melt-quenched amorphous Te₃₀.₁Ca₄.₉O₆₅ by ML-r2SCAN+rVV10 (remark: a learned potential made the glass) => formation energy -1.3 eV/atom
melt-quenched amorphous Sc₁₃.₅Nb₁₁.₄Hf₈.₈O₆₆.₃ by ML-r2SCAN+rVV10 (remark: a learned potential made the glass) => formation energy -3.4 eV/atom
amorphous Hf61Si31Ni8 oxide by ML-r2SCAN+rVV10 (remark: a learned potential made the glass) => formation energy -3.4 eV/atom
amorphous Ca60W20Ni12B8 by ML-DFT-r2SCAN (remark: a learned potential made the glass) => formation energy 0.2 eV/atom
melt-quenched amorphous phosphorus-carbon-nitrogen (5 at.% P, 92 at.% C and 3 at.% N, mass density 2.285 g cm⁻³) by ML-r2SCAN+rVV10 (remark: a learned potential made the glass) => formation energy 0.5 eV/atom
amorphous nickel-iron-germanium (84 at.% Ni, 4 at.% Fe and 12 at.% Ge) by ML-DFT-r2SCAN (remark: a learned potential made the glass) => formation energy 0.0 eV/atom
amorphous Zr42Sn36In15Ga7 oxide by ML-r2SCAN+rVV10 (remark: a learned potential made the glass) => formation energy -2.6 eV/atom
amorphous Co80Hf14Al6 by ML-DFT-r2SCAN (remark: a learned potential made the glass) => formation energy 0.0 eV/atom
melt-quenched amorphous bismuth-lead-selenium (33 at.% Bi, 29 at.% Pb and 38 at.% Se) by ML-r2SCAN+rVV10 (remark: a learned potential made the glass) => formation energy -0.3 eV/atom
melt-quenched amorphous B₁₈.₈Al₁₀.₃Ca₉.₄Pb₄.₃O₅₇.₃ by ML-r2SCAN+rVV10 (remark: a learned potential made the glass) => formation energy -2.8 eV/atom
melt-quenched amorphous cobalt-silicon-boron-carbon (11 at.% Co, 71 at.% Si, 12 at.% B and 6 at.% C) by ML-DFT-r2SCAN (remark: a learned potential made the glass) => formation energy 0.2 eV/atom
melt-quenched amorphous zirconium-germanium (15 at.% Zr and 85 at.% Ge) by ML-r2SCAN+rVV10 (remark: a learned potential made the glass) => formation energy 0.1 eV/atom
melt-quenched amorphous germanium-arsenic-tellurium-selenium (19 at.% Ge, 17 at.% As, 6 at.% Te and 58 at.% Se) by ML-r2SCAN+rVV10 (remark: a learned potential made the glass) => formation energy -0.1 eV/atom
melt-quenched amorphous germanium-tellurium-selenium-sulfur (45 at.% Ge, 19 at.% Te, 21 at.% Se and 15 at.% S) by ML-r2SCAN+rVV10 (remark: a learned potential made the glass) => formation energy -0.1 eV/atom
melt-quenched amorphous Ca₂₃.₇Si₁₂.₃Al₆.₃O₅₇.₇ by ML-r2SCAN+rVV10 (remark: a learned potential made the glass) => formation energy -3.3 eV/atom
amorphous Ti73Si27 oxynitride with 18% N by ML-r2SCAN+rVV10 (remark: a learned potential made the glass) => formation energy -2.9 eV/atom
amorphous Sc47Hf45Y8 oxide by ML-r2SCAN+rVV10 (remark: a learned potential made the glass) => formation energy -3.8 eV/atom
amorphous nickel-magnesium (64 at.% Ni and 36 at.% Mg) by ML-DFT-r2SCAN (remark: a learned potential made the glass) => formation energy -0.1 eV/atom
melt-quenched amorphous La₁₉.₄Zr₁₃.₅Ge₃.₇O₆₃.₄ by ML-r2SCAN+rVV10 (remark: a learned potential made the glass) => formation energy -3.5 eV/atom
amorphous Si50Ta28Zn22 oxide by ML-r2SCAN+rVV10 (remark: a learned potential made the glass) => formation energy -2.8 eV/atom
melt-quenched amorphous Ga₁₄.₇Sn₁₁.₁Hf₁₀O₆₄.₂ by ML-r2SCAN+rVV10 (remark: a learned potential made the glass) => formation energy -2.4 eV/atom
Bi₀.₄₄Zn₀.₄Zr₀.₁₆O₁.₃₈ glass by ML-r2SCAN+rVV10 (remark: a learned potential made the glass) => formation energy -1.8 eV/atom
melt-quenched amorphous Zr₃₁.₅Ba₂.₇O₆₅.₈ by ML-r2SCAN+rVV10 (remark: a learned potential made the glass) => formation energy -3.6 eV/atom
melt-quenched amorphous Al₂₄.₈Hf₇.₇Si₆.₂O₅₄N₇.₄ by ML-r2SCAN+rVV10 (remark: a learned potential made the glass) => formation energy -3.0 eV/atom